Estimates, from a fitted model

# ML-estimated band gap [eV]; ML-estimated Debye temperature θ_D [K]; ML-estimated thermal conductivity [W/(m K)]; ML-estimated atomic volume [Å^3]; ML-estimated static dielectric constant
Rb2AgBr2I 3.3 120 0.352 37.2 6.7
KMnZn0.1Bi0.9 0.38 170 2.10 30.5 14.5
Cs3Cu20S13 1.3 240 0.71 18.05 12.6
LiMn2DyO4 3.2 460 3.20 11.46 18.1
KAg11SnTe2Se6 0.74 150 0.197 24.2 15.5
KB3P2Se3S7 3.0 210 1.73 23.1 7.1
Ga2Ba2O5 4.5 330 2.66 16.10 13.2
RbGaSe2 (Pna2_1, no. 33) 2.8 180 1.31 30.2 8.6